Surrogate-model predictions

crystal  system  functional  remark  result
hexagonal GaN  first-neighbour pair formed by a single C interstitial and an extra Ni atom between lattice sites  surrogate HSE06  -  binding energy with the Fermi level at mid-gap 0.63 eV
low quartz (SiO2)  1NN complex of the P_Si substitutional defect with one Sb atom in place of a host Si atom  ML-predicted HSE06  shallow levels aren't counted  E(0/-2) − E_VBM 6.65 eV
zinc-blende GaAs  Si on Ga's site next to Ta on Ga's site  estimated HSE06  -  binding energy of the pair in charge state +2 -0.24 eV
diamond (C)  Au in place of one C atom paired with a F_i interstitial  estimated HSE06  -  complex binding energy, Au_C(-1) + F_i(-1) → Au_C–F_i(-2) 0.87 eV